Values estimated by a neural network for possibly hypothetical materials (not simulated directly).

## C4H9CdCl3N2O [P21/c]
ML-r2SCAN+rVV10 results
electron band mass: 1.18 m_0

## Ag4CoTi3O8 [Pmn21]
ML-r2SCAN+U results
electron band mass: 0.83 m_0

## HVO₃ [P2₁/m, #11]
ML-DFT (r2SCAN) results
electron band mass: 2.73 m_0

## C12H22N4 [P-1]
ML-r2SCAN+rVV10 results
electron band mass: 3.3 m_0